Surrogate-model predictions

Within ML-r2SCAN, Si_Zn + V_Zn complex in the -2 charge state in ZnSe (space group F-43m) (zinc-blende) is found to have a diffusion barrier of 1.62 eV. Within ML-HSE06, C_i(+4) in Al2O3 (space group C2/m) (θ-phase) is found to have a migration enthalpy of 1.78 eV. The P_Zn substitutional defect paired with the O monovacancy at nearest-neighbour distance in wurtzite ZnO was studied in estimated HSE06, where its complex binding energy for total charge +3 equals -0.04 eV. Within ML-estimated HSE06, one P atom in place of a host Be atom in the first coordination shell of interstitial Na in wurtzite BeO (space group P63mc) is found to have a binding energy associated with P_Be(+3) + Na_i(+1) → P_Be–Na_i(+4) of -2.21 eV. A sodium interstitial beside aluminum substituting for silicon in hafnon, HfSiO4 was studied in surrogate HSE06, where its binding energy (positive if they attract) (Al_Si(0) + Na_i(+1) → Al_Si–Na_i(+1)) equals 0.31 eV. A complex of Ca substituting for In and interstitial F in bixbyite In2O3 (space group Ia-3) was studied in ML-HSE06 (remark: shallow levels aren't counted), where its location of ε(0/-1) above the valence band edge equals 0.9 eV. Within estimated HSE06, a single Zr atom replacing Si paired with one Hf atom in place of a host Si atom at nearest-neighbour distance in β-Si3N4 (remark: shallow levels aren't counted) is found to have a ε(0/-1) referenced to the valence band edge of 4.07 eV. Within ML-estimated HSE06, one Cu atom in an interstitial position adjacent to the F interstitial in 4H-SiC (remark: shallow levels aren't counted) is found to have a ε(0/-2) above the valence band maximum of 3.13 eV. Within estimated HSE06, a complex of a B atom occupying an In site and a Ge_In substitution in cubic InP (space group F-43m) is found to have a binding energy when E_F lies at the conduction band's bottom of -0.08 eV. The 1NN complex of the Ga-on-La substitution with a vacant O site in rhombohedral perovskite LaAlO3 was studied in ML-estimated HSE06, where its binding energy (positive if they attract) (Ga_La(+1) + v_O(+2) → Ga_La–v_O(+3)) equals 0.42 eV. A Na interstitial beside C in place of one N atom in BN (space group F-43m) was studied in ML-predicted HSE06 (remark: shallow levels aren't counted), where its +1/0 thermodynamic level (from VBM) equals 0.34 eV. A chlorine interstitial next to a H_i interstitial in monoclinic ZrO2 (space group P21/c) was studied in ML-HSE06, where its binding energy (positive if they attract) (between neutral defects) equals 2.14 eV. Within ML-HSE06, interstitially diffusing Ti carrying total charge 0 in zinc-blende GaSb is found to have a migration barrier of 1.16 eV. Within estimated HSE06, Pd on the Si sublattice and a vacancy on the Si sublattice side by side in silicon is found to have a binding energy with pair and constituents neutral of 2.36 eV. A single Al atom replacing Hf adjacent to Li on the Hf sublattice in monoclinic HfO2 (space group P21/c) was studied in ML-estimated HSE06, where its binding energy for all-neutral constituents equals 1.38 eV. Within ML-r2SCAN, Mn migration by the vacancy mechanism in Ti (space group P63/mmc) (hcp, on Ti's site, paired with a vacancy of Ti) is found to have a rate-limiting migration barrier of 0.73 eV.